zinc fluoride [Pa-3, No. 205] was studied in ML-r2SCAN meta-GGA (remark: without LO-TO splitting), where its top zone-centre optical mode equals 463 cm-1.
Nb<sub>2</sub>CS<sub>2</sub>/1L-WSSe (S side down) was studied in ML-r²SCAN+rVV10 with HSE06 band edges (remark: this method failed a lab check), where its electron Schottky barrier equals 1.5 eV.
SrCu<sub>2</sub>GeS<sub>4</sub> [I-42m, No. 121] was studied in ML-r²SCAN+rVV10, where its estimated band gap equals 1.1 eV.
Ir<sub>3</sub>Pt (112) [Pmmm, No. 47] was studied in ML-r2SCAN meta-GGA, where its WF equals 5.6 eV.
Within ML-r²SCAN+rVV10, amorphous 68.3SnO<sub>2</sub>·22Ga<sub>2</sub>O<sub>3</sub>·9.8BaO (remark: a learned potential made the glass) is found to have a dens. of 6.1 g/cc.
Within ML-r2SCAN meta-GGA, CaBr2·4H2O [P-1] is found to have an ε<sub>∞</sub> (r2SCAN) of 2.6.
Within ML-r²SCAN+rVV10 with HSE06 band edges, F on Te's site in Mg2ZnTe3 [Cc] (in the growth that favours it most) (remark: further charges may be stable) is found to have an energy of defect formation with the Fermi level at the gap centre of 1.9 eV.
Within ML-r2SCAN meta-GGA, Ti with Co in solid solution (650 K) is found to have a Gibbs energy of GB segregation of -0.7 eV.